a-Te₀.₃₇Se₀.₃₄Sb₀.₂₉ was studied in ML-r²SCAN+rVV10 (remark: a learned potential made the glass), where its E equals 20.2 GPa. Within ML-r²SCAN+rVV10, Mn3Sb [I4/mmm] is found to have an average linear thermal expansivity at T = 300 K of 18.1 ×10⁻⁶ K⁻¹. ZrTa₂ [P4/ncc, #130] was studied in ML-DFT (r2SCAN), where its resistivity ρ at 300 K equals 118 μΩ·cm. Within ML-DFT (r2SCAN), a-ZrO₂ with a largely disordered AuTl overlayer (remark: a learned potential made the glass; this method failed a lab check) is found to have an eWF of 4.14 eV. the Ag₃TaTe₂Se₂(011) surface [Cmm2, #35] was studied in ML-DFT (r2SCAN), where its IP equals 4.85 eV. VIn₂₁Co₂₁Ni₃P₃₁ [I4̄m2, #119] was studied in ML-r²SCAN+rVV10, where its formation enthalpy equals -0.35 eV per atom. Within ML-DFT (r2SCAN), amorphous SiO2/HfO2 with an oxide layer of 50% Ge and 50% Sc, at 3.6×10¹⁴ cations/cm² (remark: a learned potential made the glass; this method failed a lab check; the HfO2 is largely crystalline) is found to have a ΔV_T of -0.090 V. the VNi₃/GaN(0001) interface was studied in ML-r²SCAN with HSE06 band edges (remark: this method failed a lab check), where its n-type Schottky barrier equals 0.79 eV. Within ML-r²SCAN+rVV10, the InSb₂Se(210) surface [P4/mmm, #123] is found to have a work function of 4.41 eV. Ti₁₄In₇GeB₇ [P3m1, #156] was studied in ML-DFT (PBEsol), where its estimated band gap equals 0.00 eV. Within ML-DFT (r2SCAN), gallium in aluminum at 800 K is found to have a free energy change per solute atom on segregation from the bulk to grain boundaries of -0.24 eV. a-Ge₀.₅₉S₀.₄₁ was studied in an ML model of a learned potential, where its mass density ρ_m equals 3.82 g/cm^3. Within ML-HSE06+D3, LiHgSeBr [Pmma, #51] is found to have an estimated band gap of 2.92 eV. Within ML-DFT (r2SCAN), Ti₄Mn₂Ga₅ [P2/m, #10] is found to have a G-modulus of 70 GPa. A vanadium substitutional on Ge in Ca₃GeO [Pm3̄m, #221] was studied in ML-r²SCAN with HSE06 band edges (remark: further charges may be stable), where its (+/0) level relative to the valence band maximum equals 0.01 eV. Within ML-r²SCAN+rVV10, the OsOBr₂ bilayer (remark: this method failed a lab check) is found to have an interfacial work of separation of 0.284 J m-2.